About these data: all values are estimated by a machine-learned model of the named method and are neither calculated nor measured. Some random noise has been added.

The value we adopt for the ML-predicted HSE06 neutral-pair binding energy (positive when the pair is more stable than its separate neutral parts) of the nearest-neighbour pair of the As_Ga substitutional defect and the V_In defect in crystalline InGaZnO4, with Ga and Zn ordered in rows is about 4.21 eV.
Evaluating the defect binding energy (pair and separate parts all uncharged, positive means bound) for the Co_Mg substitutional defect and one C atom in an interstitial position on neighbouring sites in MgO with ML-predicted HSE06 gives 5.1 eV.
With ML-predicted HSE06, the binding energy (separated minus paired, all defects neutral) for a vacancy left by a missing Hf atom and a single In atom replacing Si side by side in hafnon, HfSiO4 is 1.27 eV.
The ML-predicted HSE06 number for the binding energy (separated minus paired, all defects neutral) of a complex of one P atom in place of a host Hf atom and a single Hf interstitial at nearest-neighbour separation in monoclinic HfO2 is 4.9 eV.
Here the defect-defect binding energy for the Ru interstitial next to S at a site normally held by As in GaAs (F-43m) (remark: all defects neutral) is given by ML-predicted HSE06 as 0.2 eV.
[ML-predicted HSE06] The pair binding energy for rhombohedral LaAlO3 with one C atom in place of a host O atom sitting right next to an extra Ti atom between lattice sites (remark: all defects neutral) is about 5.4 eV.
Going by ML-predicted HSE06, the binding energy for As occupying one Sb site and the O_Sb substitutional defect in adjacent positions in the GaSb lattice (remark: all defects neutral) should be about 0.23 eV.
Evaluating the defect-pair binding energy for one Cl atom in an interstitial position in the first coordination shell of one Fe atom in an interstitial position in rutile TiO2 (remark: all defects neutral) with ML-predicted HSE06 gives 2.79 eV.
For an extra Sc atom between lattice sites immediately neighbouring the Ti_i defect in BN (P63/mmc), the neutral binding energy (referenced to the two isolated neutral defects, positive if pairing is favoured) expected from ML-predicted HSE06 is 2.33 eV.
Evaluating the neutral-state binding energy for rock-salt MgO with a single Mg vacancy sitting right next to the O interstitial with ML-predicted HSE06 gives 2.18 eV.
At the ML-predicted HSE06 level, the defect binding energy (pair and separate parts all uncharged, positive means bound) for a defect pair in zinc-blende GaP with substitutional N on the P site next to Al occupying one Ga site is about 0.6 eV.
